# Learned estimates of DFT results for real and hypothetical materials (not simulated directly)

compound	symmetry	case	method	remark	result
c-BN(001) covered by TiPdGe	-	-	ML-r²SCAN	-	interface energy 3.28 J/m²
CaSrBa₄Se₆	P1	-	ML-r²SCAN+rVV10	-	mean electron mass 0.44 electron masses
MgO	P3₂21	Va_O× center, O-rich growth conditions	ML-r²SCAN+rVV10	-	defect formation energy 6.81 eV
MgHfON	R3m	-	ML-r²SCAN	-	shear modulus 126 GPa
GaN/In₀.₃₁₂₅Al₀.₆₈₇₅N heterostructure, pseudomorphic on AlN(101̄0)	-	-	ML-HSE06+SOC	this method failed a lab check	electron barrier from the first layer into the second -0.31 eV
RhHfSi	Pnma	-	ML-GGA-PBEsol	-	bulk modulus 209 GPa
ZnCs₂Se₂	Cmmm	-	ML-r²SCAN+rVV10	-	predicted band gap 2.48 eV
CaIrO3-type ZnGeO₃	-	Te_O center, at the allowed chemical potentials that minimize its formation energy	ML-r²SCAN with HSE06 band edges	further charges may be stable	formation energy with Fermi level in mid gap 4.24 eV
Ba₀.₅Sr₀.₅TiO₃/Ba₀.₅Ca₀.₅SnO₃ heterostructure, pseudomorphic on GdScO₃(001)	-	-	an ML model of a dielectric-dependent hybrid+SOC	this method failed a lab check	electron barrier from the first layer into the second -0.01 eV
I4/m Nb5Te4(110) on P63mc AlN(10-10)	-	-	ML-r²SCAN+rVV10 with HSE06 band edges	this method failed a lab check	electron barrier 2.78 eV
interface between Ni(001) and Ti-terminated Ti₃AlC₂(0001)	-	-	ML-r²SCAN+rVV10	this method failed a lab check	work of separation 5.44 J/m²
HgTl₂SiTe₄	C2/m	-	ML-r²SCAN+rVV10	-	mean electron mass 0.34 electron masses
antifluorite Be₂C	-	Beᵢ center	ML-DD-RSH-CAM	further charges may be stable	transition level above valence band (+1/0) 2.03 eV
SnGe2Si	I-42d	-	ML-r²SCAN	-	static permittivity 16.6
(001)-oriented BeLiP surface	P4/nmm	-	ML-r²SCAN	-	ionization potential 3.14 eV
ScNd₂P₃S₁₂	I4̄	-	ML-r²SCAN, without spin-orbit coupling, over all directions	-	mean electron mass 3.1 electron masses
Ca2LaI3N	P21/m	-	ML-GGA-PBEsol	-	resistivity at 300 K 131 μΩ cm
SnAg₂Ba₂Se₂S₃	P1̄	-	ML-r²SCAN+rVV10	-	mean electron mass 0.33 electron masses
interface between CuAu(101) and polar orthorhombic hafnia-type ZrO₂(110)	-	-	ML-r²SCAN+rVV10 with HSE06 band edges	-	electron barrier 2.48 eV
CaSn₀.₂₅Ti₀.₇₅O₃/LaGa₀.₅In₀.₅O₃ heterostructure, pseudomorphic on GdScO₃(001)	-	-	an ML model of a dielectric-dependent hybrid+SOC	this method failed a lab check	hole barrier from the first layer into the second -0.13 eV
Al	Im-3m	dilute Zn solute	ML-r²SCAN	-	heat of solution from its element 0.22 eV
La₂₀MnCu₁₉	P4₂/mmc	-	ML-r²SCAN+U	without LO-TO splitting	top optical phonon 155 cm⁻¹
ZrMg₁₄Te₁₆	Cm	-	ML-HSE	-	predicted band gap 1.95 eV
(210)-oriented Zr₂C surface	P4/mbm	-	ML-r²SCAN	-	work function 3.39 eV
SnGa₂ZnP₄	P6₂22	-	ML-r²SCANh	-	electronic permittivity 10.3
Na₂SrCaP₂O₈	P2₁/c	-	ML-HSE	-	predicted band gap 6.96 eV
Rb₂SnCl₆(110) (Fm3̄m)/SrMg₂Bi₂(0001) (P3̄m1) interface	-	-	ML-r²SCAN+rVV10 with HSE06 band edges	-	valence offset (film less substrate) -3.93 eV
amorphous Si54Zr41B5 oxynitride with 35% N	-	-	ML-r²SCAN+rVV10	a learned potential made the glass	density 3.87 g/cm³
ZnSe0.4375Te0.5625/In0.4375Al0.4375Ga0.125As0.1875P0.8125 on In0.375Ga0.625As(001)	-	-	ML-HSE06+SOC	this method failed a lab check	hole barrier from the first layer into the second 0.25 eV
NiAlO₃	P1̄	-	ML-r²SCAN+U and HSE06	-	electronic permittivity 5.54
Rb3Na3P2	R-3m	(0001) surface	ML-r²SCAN+rVV10	-	surface energy 0.26 J/m²
(112̄0)-oriented AlP surface	P6₃mc	-	ML-RPBE	-	adsorption energy of OOH by RPBE 3.31 eV